Machine-learning estimates, not calculations

A nearest-neighbor pair of Re on the W site and a Mo atom occupying a W site in bulk 2H-WS2 was studied in estimated HSE06, where its complex binding energy for total charge +1 equals -0.18 eV.
Within estimated HSE06, a complex of Cl substituting for C and interstitial Fe in 4H-SiC is found to have a binding energy of the neutral pair of 1.04 eV.